Values estimated by a neural network for known or invented materials (not calculations).

ML-DFT (r2SCAN) run on Ti5Mo2In7 in Cmmm finished: reflectance (633 nm) = 52.5 %
ML-DFT (r2SCAN) run on Ce3InVS7 in P63, at 300 K finished: median free path (heat carriers) = 31.8 nm
ML-r2SCAN+rVV10 run on Ge3PbSe4 in Pm finished: Young's modulus = 48.6 GPa
ML-DFT (r2SCAN) run on GeSCO in P63mc finished: strongest infrared line's intensity = 1108 km/mol
ML-DFT (r2SCAN) run on Nb6Rh2Ti6VW in R3 finished: interband ε2 (2 eV) = 27.9
ML-r2SCAN+rVV10 run on BaFe2S4 in I422, neutral vacancy on the Fe sublattice finished: change of the net moment by a vacancy = 2.312 μB
ML-r2SCAN+rVV10 run on C21H16N2O in Cc finished: cohesive energy = 5.31 eV/atom
ML-r2SCANh run on CaO12Sc2Se4 in P-1 finished: volume = 14.5 Å³ per atom